Estimates for ideal, clean interfaces

Formula; Functional; Remark; Work of separation [J/m²]
P-62m Pt2Ge(10-10)/Pnma Sr3SiO(100) interface; ML-predicted r2SCAN+rVV10; this method failed a lab check: work of separation; 2.33
Fm-3m YP(100)/I-42d MgSiAs2(110) interface; ML-predicted r2SCAN+rVV10; this method failed a lab check: work of separation; 0.93
Fm-3m RaF2(111)/P6_3/mmc BN(0001) interface; ML-predicted r2SCAN+rVV10; -; 0.65
P6_3/mmc Nb2GaC(0001)/I-4 Cu2ZnSnS4(100) interface; ML-predicted r2SCAN+rVV10; this method failed a lab check: work of separation; 3.16
Fm-3m ZrN(100) on Pm-3m Ca3PN(100); ML-predicted r2SCAN+rVV10; this method failed a lab check: work of separation; 1.69
Fm-3m Na2Se(111) on Cmc21 Zn2PN3(100); ML-predicted r2SCAN+rVV10; -; 0.69
Pna2_1 BeSiN2(010)/P6_3mc CdBr2(0001) [4H polytype] interface; ML-predicted r2SCAN+rVV10; -; 0.27
P42/mnm RuO2(100) on Pnma GdGaO3(001); ML-predicted r2SCAN+rVV10; this method failed a lab check: work of separation; 2.85
Pm-3m LaPd3(100)/C2/m Hf2Te(001) interface; ML-predicted r2SCAN+rVV10; -; 2.27
P6_322 BaAl2O4(10-10)/P-31m SrSb2O6(11-20) interface; ML-predicted r2SCAN+rVV10; -; 2.08
R32 Ni3Se2(01-12)/P6_3/m Ti3Se4(10-10) interface; ML-predicted r2SCAN+rVV10; -; 1.33
Pnma IrGe(001)/Cmcm NiB(110) interface; ML-predicted r2SCAN+rVV10; -; 3.05
I4/mcm Ta5Si3(101)/I4/mcm TiSb2(110) interface; ML-predicted r2SCAN+rVV10; -; 2.96
Cmcm Ca3VN3(010) on R-3c Cr2O3(0001); ML-predicted r2SCAN+rVV10; -; 2.84
Im-3 IrAs3(100)/P6_3/mmc MoSe2(0001) interface; ML-predicted r2SCAN+rVV10; -; 0.31
Fm-3m Ir(100) on P-4m2 AlGaAs2(112) [zincblende (110)]; ML-predicted r2SCAN+rVV10; this method failed a lab check: work of separation; 3.76
Pm-3n Nb3Sn(110) on Fd-3m LuRh2(100); ML-predicted r2SCAN+rVV10; -; 4.82
P2_13 PdGa(110)/Fm-3m TiN(100) interface; ML-predicted r2SCAN+rVV10; -; 1.59
I41/amd Mo2N(001) on P2/c MgWO4(010); ML-predicted r2SCAN+rVV10; this method failed a lab check: work of separation; 1.11
Fm-3m TaN(100) on P-4m2 Si3Ge(110) [diamond structure (100)]; ML-predicted r2SCAN+rVV10; this method failed a lab check: work of separation; 1.92
Fm-3m Cs2TeBr6(111)/Pnma GeSe(100) interface; ML-predicted r2SCAN+rVV10; -; 0.24
I4/mcm CuAl2(211) on Pm-3m HfRu(110); ML-predicted r2SCAN+rVV10; -; 3.68
P6_3/mmc AuSn(10-11)/Fm-3m NbC(100) interface; ML-predicted r2SCAN+rVV10; -; 1.61
Fd-3m ZrW2(110)/Fm-3m ZrB12(100) interface; ML-predicted r2SCAN+rVV10; -; 5.6
P4/mmm Sr2Nb5O9(001)/Pm-3m ErMg(100) interface; ML-predicted r2SCAN+rVV10; -; 2.53
R3m MoS2(0001) on R-3m KLaTe2(11-20); ML-predicted r2SCAN+rVV10; -; 0.3
Cmcm SrSn(010)/I4/mmm Gd2BiO2(101) interface; ML-predicted r2SCAN+rVV10; -; 0.9
R-3m Bi2Te2Se(0001)/P-3m1 SrMg2Sb2(0001) interface; ML-predicted r2SCAN+rVV10; -; 0.36
NiSi2(111) covered by V(110); ML-predicted r2SCAN+rVV10; this method has passed no lab check, and failed one on pairs that react; 4.03
R3m NiS(11-20)/P-3m1 Hf2N2S(01-11) interface; ML-predicted r2SCAN+rVV10; this method failed a lab check: work of separation; 0.74
P6_3/mmc Co(0001)/I-42d CuAlS2(110) interface; ML-predicted r2SCAN+rVV10; this method failed a lab check: work of separation; 1.64
P4/nmm ZrS(001)/P6_3/mmc Pm(0001) interface; ML-predicted r2SCAN+rVV10; -; 1.68